K6Mo2O9 (P-3m1) | ML-r2SCAN+rVV10, averaged at 300 K | average hole effective mass 18.2 mₑ
LiNO2·H2O (P2_1/c) | ML-r2SCAN+rVV10 | hole effective mass 12.5 mₑ